Estimates, from a fitted model

Columns: ML-estimated enthalpy of formation ΔH_f [eV per atom]; ML-estimated melting point [K]; ML-estimated Vickers hardness [gigapascals]
RuGeO4 = -1.51, 1500, 15.6
Zn3SbSe3 = -0.62, 1200, 2.44
Sr3As2 (C2/m) = -1.24, 1800, 1.98
PrHO = -2.39, 1900, 6.2
KIO2Cl2 (Cmcm) = -1.02, 530, 0.60
Ca2Mg2ZnC4O13 = -2.34, 1300, 4.49
ZnSm2O4 = -3.20, 2000, 6.9
La0.9Eu0.1CoO2.992 = -2.58, 1900, 9.4
NdFeSe3 = -1.29, 1400, 2.52
SrH4SeO6 = -1.47, 730, 1.48
trigonal In2.4Pb0.6Sr2 (P-3m1) = -0.50, 1100, 1.79
AgPS2 = -0.26, 820, 1.29
Ba2GeO4 = -2.83, 1900, 3.86
CdGe = 0.07, 550, 1.56
K2Cu3O4 = -1.14, 1300, 3.05
CaO5Sn2 = -2.34, 2100, 7.1
HfCo3 = -0.31, 1700, 4.57
Al23C6 = -0.09, 1500, 5.9
KSn3H2N5 = -0.10, 1100, 5.5
Nb7.2Mn0.8O0.02 = -0.03, 2200, 3.47
Rb2NaGdCl6 = -2.43, 1000, 0.79
KP4N7 = -0.61, 1400, 14.2